Estimates, from a fitted model

# ML-estimated characteristic Debye temperature [K]; ML-estimated melting temperature T_m [K]; ML-estimated bulk modulus B [GPa]
As0.3P0.7: 270, 930, 29
CePdP3: 340, 1400, 110
Zr3GaPN: 440, 2100, 160
Sc3Au2 (No. 62): 230, 1600, 100
PdGa2Ru: 360, 1500, 180
ErSSi3 (No. 107): 390, 1400, 90
Ba0.85Ir2.8Pd1.2As12: 300, 1500, 120
AlHo3C: 340, 1900, 90
Ba4Cd5P2As4: 230, 1400, 45
PtRh8: 430, 2100, 260
BaSi12Pt4: 340, 1500, 140
HfRe2Se: 270, 2300, 200
Ta4SiNi: 340, 2400, 230
YbCd2O2: 270, 1500, 100
Ni3Ge2Te6: 190, 890, 45
Au5Pb2Se6: 130, 850, 37